These calculated values have been blurred a little, so none is exact

approximate HSE run on monoclinic hafnia, Cu interstitial adjacent to a Ca substitutional on Hf (remark: the host may rearrange around Ca_Hf(0)) finished: complex binding energy (positive if bound) for neutral defects = 5.82 eV
approximate HSE run on silicon, Sb on a lattice site adjacent to Sb on a lattice site finished: complex binding energy (positive if bound) for neutral defects = -0.42 eV
approximate HSE run on alpha-Al2O3 (space group R-3c), Zn on Al's site next to a vacancy of Al (remark: Zn_Al–v_Al(+2) can rearrange into a lower defect; Zn_Al–v_Al can rearrange into a lower defect; v_Al(+2) can rearrange into a lower defect; the host may rearrange around v_Al(+2); v_Al can rearrange into a lower defect) finished: complex binding energy (positive if bound) for (Zn_Al–V_Al)²⁺ formed from Zn_Al⁰ + V_Al²⁺ = 0.02 eV
approximate HSE run on β-gallium(III) oxide, F substitutional on O adjacent to a Ca substitutional on Ga finished: complex binding energy (positive if bound) for (Ca_Ga–F_O)⁰ formed from Ca_Ga⁻ + F_O⁺ = 0.68 eV
approximate HSE run on 4H-silicon carbide, carbon divacancy finished: complex binding energy (positive if bound) for (V_C–V_C)²⁺ formed from V_C⁺ + V_C⁺ = 0.82 eV
approximate HSE run on aluminum nitride, Al vacancy adjacent to a Ga substitutional on Al (remark: Ga_Al–v_Al can rearrange into a lower defect; v_Al can rearrange into a lower defect) finished: complex binding energy (positive if bound) for (Ga_Al–V_Al)⁻ formed from Ga_Al⁰ + V_Al⁻ = -0.38 eV